These calculated values have been blurred a little, so none is exact

At the approximate HSE06 level, the 1NN complex of Cl substituting for O with interstitial H in cuprite (Cu2O) shows a binding energy of the complex formed via Cl_O(0) + H_i(0) → Cl_O–H_i(0) of 1.78 eV. At the approximate HSE06 level, the Ba_Hf-S_O complex in monoclinic HfO2 shows a binding energy (attraction positive) for Ba_Hf(-2) + S_O(0) → Ba_Hf–S_O(-2) of 0.79 eV. According to approximate HSE06, a N_O substitution paired with interstitial F in InGaZnO4 (P2/m) (an ordered alloy) (remark: N_O–F_i can rearrange into a lower defect; F_i can rearrange into a lower defect) has a binding energy (attraction positive) for N_O(0) + F_i(-1) → N_O–F_i(-1) of -0.03 eV. According to approximate HSE06, an extra F atom between lattice sites paired with the Bi-on-Ge substitution at nearest-neighbour distance in α-Ge has a binding energy (positive if they attract) (between neutral defects) of 1.58 eV. At the approximate HSE06 level, C on Si's site next to Ga on Si's site in α-quartz SiO2 shows a reaction energy gain for C_Si(0) + Ga_Si(-1) → C_Si–Ga_Si(-1) of 0.22 eV. At the approximate HSE06 level, Li at a site normally held by Zn paired with the Al-on-Zn substitution at nearest-neighbour distance in zinc-blende ZnSe (F-43m) shows a binding energy, neutral complex from neutral partners of 2.45 eV. According to approximate HSE06, Hf substituting for Ga and O at an interstitial site side by side in monoclinic Ga2O3 has an energy lowering upon pairing, Hf_Ga(+1) + O_i(+1) → Hf_Ga–O_i(+2) of -0.18 eV. According to approximate HSE06, a complex of Al on the Mg sublattice and Ti on the Mg sublattice at nearest-neighbour separation in MgO (Fm-3m) has a binding energy (positive if they attract) (Al_Mg(+1) + Ti_Mg(+1) → Al_Mg–Ti_Mg(+2)) of 0.02 eV. At the approximate HSE06 level, a Sn atom occupying a Ga site paired with a V_N vacancy in wurtzite GaN shows a binding energy of the pair in charge state 0 of 1.38 eV. According to approximate HSE06, the Al_Zn-V_Zn complex in zinc-blende ZnTe has a pair binding energy (Al_Zn(+1) + v_Zn(-2) → Al_Zn–v_Zn(-1)) of 0.79 eV. At the approximate HSE06 level, the 1NN complex of one N atom in an interstitial position with the Si-on-C substitution in 4H-SiC (remark: Si_C–N_i can rearrange into a lower defect; N_i can rearrange into a lower defect) shows a binding energy (positive if they attract) (Si_C(0) + N_i(-1) → Si_C–N_i(-1)) of -0.35 eV. According to approximate HSE06, Y occupying one La site and a vacant La site on neighbouring sites in hexagonal La2O3 (P-3m1) (remark: the host may rearrange around Y_La–v_La(0); the host may rearrange around v_La(0)) has a binding energy (positive if they attract) (between neutral defects) of 0.36 eV. According to approximate HSE06, W on In's site next to Zn on In's site in bixbyite In2O3 (Ia-3) has a binding energy of the complex formed via W_In(+3) + Zn_In(-1) → W_In–Zn_In(+2) of 1.26 eV. According to approximate HSE06, a nearest-neighbor pair of a vacancy on the indium site and oxygen at a phosphorus site in zinc-blende InP (remark: O_P–v_In can rearrange into a lower defect; v_In(0) can rearrange into a lower defect; the host may rearrange around v_In(0); v_In can rearrange into a lower defect) has a binding energy, neutral complex from neutral partners of 1.71 eV. According to approximate HSE06, N on O's site next to interstitial H in hafnon, HfSiO4 has an association energy for N_O(-1) + H_i(+1) → N_O–H_i(0) of 2.34 eV. According to approximate HSE06, Sn substituting for Ge immediately neighbouring substitutional Ga on the Si site in zinc-blende SiGe (F-43m) (an ordered alloy) (remark: Sn_Ge(0) can rearrange into a lower defect) has a binding energy for all-neutral constituents of 0.53 eV.